Surrogate-model predictions

surrogate r2SCAN+rVV10 run on Cmcm Pd3Te2(010) on Pm-3m MgAu(110) finished: ideal work of separation = 1.87 J/m^2
surrogate r2SCAN+rVV10 run on cubic NdTe(100) on orthorhombic LaRh(010) finished: ideal work of separation = 1 J/m^2
surrogate r2SCAN+rVV10 run on orthorhombic FeB(210) on hexagonal Hf2S(0001) finished: ideal work of separation = 4.18 J/m^2
surrogate r2SCAN+rVV10 run on cubic TiRu(100) on tetragonal Ba3TiS5(001) (remark: this method failed a lab check: work of separation) finished: ideal work of separation = 1.37 J/m^2